Machine-learning estimates, not calculations

Crystal; Theory; Remark; Work of separation [J/m²]
hexagonal YSi2(10-10)/orthorhombic IrSi(101) interface; ML-estimated r2SCAN+rVV10; -; 2.62
tetragonal AlInAs2(100) [zincblende (110)]/cubic BaSnO3(100) interface; ML-estimated r2SCAN+rVV10; -; 1.69
P63/mmc Tm(10-10) on Cmcm Hf3AlN(010); ML-estimated r2SCAN+rVV10; -; 3.2
P42/nmc Nb4O5(100) on Pnma CaZrO3(001); ML-estimated r2SCAN+rVV10; this method failed a lab check: work of separation; 2.52
Fm-3m Ir(110) on R-3m BaSiF6(11-20); ML-estimated r2SCAN+rVV10; this method failed a lab check: work of separation; 0.49
cubic ThSe(100)/cubic YPtSb(100) interface; ML-estimated r2SCAN+rVV10; this method failed a lab check: work of separation; 1.17
cubic YNi2(110)/cubic GaAs(110) interface; ML-estimated r2SCAN+rVV10; this method failed a lab check: work of separation; 2.31
tetragonal Ba2PbO4(001)/cubic ZrCoBi(110) interface; ML-estimated r2SCAN+rVV10; -; 2.18
tetragonal ZnAl2Se4(001)/cubic Si(100) interface; ML-estimated r2SCAN+rVV10; -; 0.89
cubic PtIn2(111)/trigonal Sm2O2S(01-11) interface; ML-estimated r2SCAN+rVV10; this method failed a lab check: work of separation; 0.73
cubic Cu(111)/tetragonal NbGa3(001) interface; ML-estimated r2SCAN+rVV10; -; 3.01
tetragonal CuInS2(110)/tetragonal AlInP2(100) [zincblende (110)] interface; ML-estimated r2SCAN+rVV10; -; 1.75
P213 PtAl(111) on P63/mmc Be(0001); ML-estimated r2SCAN+rVV10; -; 3.42
cubic Co2MnSn(111)/cubic Cu(100) interface; ML-estimated r2SCAN+rVV10; -; 3.35
cubic CaS(100)/orthorhombic SiS2(010) interface; ML-estimated r2SCAN+rVV10; -; 0.33
orthorhombic Sn2S3(101)/cubic SiGe(110) interface; ML-estimated r2SCAN+rVV10; -; 0.72
trigonal MgBr2(0001)/cubic BAs(110) interface; ML-estimated r2SCAN+rVV10; -; 0.25
cubic Al(110)/orthorhombic Ba3P4(010) interface; ML-estimated r2SCAN+rVV10; this method failed a lab check: work of separation; 0.8
rhombohedral PtCoO2(11-20)/orthorhombic Nb2B3(010) interface; ML-estimated r2SCAN+rVV10; -; 3.93
orthorhombic Nb3B4(001)/orthorhombic Ag2BaSnSe4(010) interface; ML-estimated r2SCAN+rVV10; this method failed a lab check: work of separation; 2.23
hexagonal AlN(10-10)/cubic RbBr(100) interface; ML-estimated r2SCAN+rVV10; -; 0.75
SiO2(001) [I-42d]/tetragonal Ga2AsP(001) [zincblende (100)] interface; ML-estimated r2SCAN+rVV10; -; 1.11
Fd-3m SrPd2(100) on I4/mmm BaO2(001); ML-estimated r2SCAN+rVV10; this method failed a lab check: work of separation; 2.04
orthorhombic SrSnO3(001)/orthorhombic LaScO3(100) interface; ML-estimated r2SCAN+rVV10; -; 3.01
cubic Ta(110)/cubic Rh2P(111) interface; ML-estimated r2SCAN+rVV10; -; 4.1
Cmcm HfTe5(010) on Fm-3m SrF2(111); ML-estimated r2SCAN+rVV10; this method failed a lab check: work of separation; 0.19
cubic Al(111)/cubic UO3(110) interface; ML-estimated r2SCAN+rVV10; this method failed a lab check: work of separation; 1.73
cubic Mo(100)/cubic ThTe(110) interface; ML-estimated r2SCAN+rVV10; -; 3.06
Mg(0001) on HfSi(210) (FeB structure); ML-estimated r2SCAN+rVV10; this method has passed no lab check, and failed one on pairs that react; 1.98
tetragonal NdSF(001)/tetragonal PrOI(001) interface; ML-estimated r2SCAN+rVV10; -; 0.45
P6222 NbSi2(10-10) on Fd-3m YRh2(110); ML-estimated r2SCAN+rVV10; -; 4.49
hexagonal WN(10-12)/cubic InAs(110) interface; ML-estimated r2SCAN+rVV10; this method failed a lab check: work of separation; 2.27